# A fitted model's guesses for known or invented materials

When Ge2MnPt (Fm-3m) is calculated with ML-r2SCAN meta-GGA, the rms Fermi velocity is 6.66 ×10⁵ m/s.
We ran ML-r2SCAN meta-GGA on TeNb3S6 (R-3) and found that its rms Fermi velocity is 2.85 ×10⁵ m/s.
When YBiSe2 (R3m) is calculated with ML-r2SCAN meta-GGA, the rms Fermi velocity is 6.52 ×10⁵ m/s.
When La2PdAu3 (Fmmm) is calculated with ML-r2SCAN meta-GGA, the rms Fermi velocity is 4.83 ×10⁵ m/s.
When La3PtSn3 (C2/m) is calculated with ML-r2SCAN meta-GGA, the rms Fermi velocity is 2.59 ×10⁵ m/s.
We ran ML-r2SCAN meta-GGA on ordered MnHg0.5Cd0.5 (Fm-3m) and found that its rms Fermi velocity is 5.88 ×10⁵ m/s.
When VMnP (Pnma) is calculated with ML-r2SCAN meta-GGA, the rms Fermi velocity is 2.19 ×10⁵ m/s.
When Y4TaP8Ir6Rh2W2 (P4mm) is calculated with ML-r2SCAN meta-GGA, the rms Fermi velocity is 3.44 ×10⁵ m/s.
We ran ML-r2SCAN meta-GGA on NbRuGe (P4/nmm) and found that its rms Fermi velocity is 3.58 ×10⁵ m/s.
We ran ML-r2SCAN meta-GGA on Ta6Ti2Nb4Al9 (I4/mmm) and found that its rms Fermi velocity is 3.12 ×10⁵ m/s.
When SrMnRuSi2 (I-4m2) is calculated with ML-r2SCAN meta-GGA, the rms Fermi velocity is 4.81 ×10⁵ m/s.
We ran ML-r2SCAN meta-GGA on SrRe2C3N (Cm) and found that its rms Fermi velocity is 4.18 ×10⁵ m/s.